Surrogate-model predictions

According to estimated r²SCAN+rVV10, a film of I4/mmm ZrAl$_3$(001) on P6/mmm SrAg$_5$(0001) has a work per unit area to separate the interface into two free surfaces of 2.3 J/m2.
At the estimated r²SCAN+rVV10 level, a film of P4$_2$/mnm MoO$_2$(101) on Fm$\bar{3}$m ZrO$_2$(110) (remark: this method failed a lab check: work of separation) shows a work per unit area to separate the interface into two free surfaces of 2.1 J/m2.
At the estimated r²SCAN+rVV10 level, a film of P4/nmm InBi(102) on Immm RbO(011) (remark: this method failed a lab check: work of separation) shows a work per unit area to separate the interface into two free surfaces of 0.4 J/m2.
At the estimated r²SCAN+rVV10 level, a film of P$\bar{4}$m2 InGaP$_2$(112) [zincblende (110)] on Pnnm PtO$_2$(010) shows a work per unit area to separate the interface into two free surfaces of 2.7 J/m2.
At the estimated r²SCAN+rVV10 level, a film of Immm Na$_2$PtO$_2$(001) on P4$_2$/nmc ZrO$_2$(100) shows a work per unit area to separate the interface into two free surfaces of 1 J/m2.
According to estimated r²SCAN+rVV10, NiAl(110) deposited on ZnO(10$\bar{1}$0) (remark: this method failed a lab check: a work of adhesion's change between two substrates) has a reversible work per unit area to separate the interface into two free surfaces of 1.7 J/m2.
At the estimated r²SCAN+rVV10 level, Fm-3m NbC(100) on P63/mmc Nb2AlC(0001) shows a work per unit area to separate the interface into two free surfaces of 4.2 J/m2.
At the estimated r²SCAN+rVV10 level, a film of R$\bar{3}$m Ti$_5$Al$_2$C$_3$(0001) on C2/m Ni$_3$Sn$_4$(20$\bar{1}$) shows a work per unit area to separate the interface into two free surfaces of 3.6 J/m2.